Machine-learning estimates, not calculations

a film of Mo2GaC(10-10) (P63/mmc) on ZrSiO4(100) (I41/amd) was studied in estimated r2SCAN+rVV10 (remark: this method failed a lab check: work of separation), where its work of separation equals 0.57 J/m².
Within estimated r2SCAN+rVV10, Pm-3m YbHg(110) on Pmmn Cu3Ge(001) is found to have a work of separation of 2.29 J/m².